Estimates, from a fitted model

Table. ML-estimated lattice parameter a [nm].
R-3c Sr3PdIrO6 | 1.04
Cu$_{2}$Zn$_{0.65}$Fe$_{0.35}$SnS$_{4}$ (I$\bar{4}$2m, no. 121) | 0.553
I4/mmm TmCu4Sn8 | 0.79
P4/nmm RbCdP | 0.445
Pm-3m Co3.1Fe0.9N | 0.365
KTaS$_{3}$ (P6$_{3}$/mmc, no. 194) | 0.65
BaPdF$_{6}$ (R$\bar{3}$m, no. 166) | 0.76
Cs$_{2}$PdO$_{2}$ (P$\bar{3}$m1, no. 164) | 0.478